Predictions of a model fitted to DFT

With ML-HSE06, we obtain for SrH₂Te₂O₈ [C2/c, no. 15] a predicted band gap of 4.20 eV.
With ML-HSE06, we obtain for BaCaAl4Si4O16 [P-3] a predicted band gap of 6.63 eV.
Calculations on C₇H₉LiO₉S [P1̄, no. 2] with ML-HSE06 yield a predicted band gap of 3.72 eV.
With ML-G0W0 with spin-orbit coupling, we obtain for Ga₄GeSb₂Te [I4̄, no. 82] a predicted band gap of 0.73 eV.
With ML-HSE06, we obtain for Ca3Al3GeNbO12 [Ia-3] a predicted band gap of 4.92 eV.
Calculations on RbCuInS₃ [Cmcm, no. 63] with ML-HSE06 yield a predicted band gap of 0.00 eV.
Calculations on ZnRhSbS₂ [Pca2₁, no. 29] with ML-HSE06 yield a predicted band gap of 1.67 eV.
With ML-HSE06, we obtain for Y₆Sc₂Fe₂SiS₁₆ [P4̄2m, no. 111] a predicted band gap of 2.05 eV.
Calculations on ZnSiP₂ (zinc silicon phosphide) [I4̄2d, no. 122] with ML-DD-RSH-CAM with spin-orbit coupling yield a predicted band gap of 2.01 eV.
Calculations on Ba6Li2Sn6As3P15 [Pmn21] with ML-G0W0 from HSE06 with spin-orbit coupling yield a predicted band gap of 1.48 eV.
Calculations on C₁₁H₁₆Co₃N₆BrS₃ [P1̄, no. 2] with ML-HSE06 yield a predicted band gap of 3.20 eV.
With ML-HSE06, we obtain for Er₃Tm₃GaCu₂BS₁₄ [Cc, no. 9] (remark: 4f levels left out) a predicted band gap of 1.43 eV.
With ML-HSE06, we obtain for Lu3Ru3Ga8Sb [P-4m2] a predicted band gap of 0.00 eV.
Calculations on Pm₂MnO₅ [P2₁/c, no. 14] with ML-HSE06 (remark: 4f levels left out) yield a predicted band gap of 2.86 eV.
With ML-HSE06, we obtain for SrPtIn₂ [Cmcm, no. 63] a predicted band gap of 0.00 eV.
With ML-HSE06, we obtain for LiYSi [F4̄3m, no. 216] a predicted band gap of 0.70 eV.
With ML-G0W0 with spin-orbit coupling, we obtain for InGeF₃ [Cm, no. 8] a predicted band gap of 4.14 eV.
With ML-HSE06, we obtain for Cs₂K₂SrZrHg₂I₁₂ [P2₁/c, no. 14] a predicted band gap of 2.24 eV.
Calculations on BiCoPdO₆ [P3̄1c, no. 163] with ML-HSE06 yield a predicted band gap of 0.61 eV.
With ML-HSE06, we obtain for LuCd5GeBr15 [P-1] a predicted band gap of 3.41 eV.
With ML-G0W0 with spin-orbit coupling, we obtain for Al₂Te₅ [C2/m, no. 12] a predicted band gap of 1.55 eV.
With ML-HSE06, we obtain for GaRuV₂O₆ [R3, no. 146] a predicted band gap of 1.66 eV.
With ML-HSE06, we obtain for Cs2Sm2Bi4Se5S5 [Pm] (remark: 4f levels left out) a predicted band gap of 1.82 eV.
Calculations on TiSnTe₄ [P2/m, no. 10] with ML-HSE06 yield a predicted band gap of 0.00 eV.